Formula; Space group; Theory; Largest piezoelectric energy harvesting (PEH) figure of merit [GPa]
Ca2CdP2; Cmc21; ML-r2SCAN; 4.0
Y2CdSnO6; R3; ML-r2SCAN; 1.9
La2MgSnO6; R3, No. 146; ML-r2SCAN; 5.8
AmPa2Cu2Si2H4O15; P31c; ML-r2SCAN; 1.3